Predictions of a model fitted to DFT

ML-r2SCAN shifted to the HSE06 gap gives Ca(OH)$_3$ (#176) an index of refraction along c at a wavelength of 589 nm of 1.61.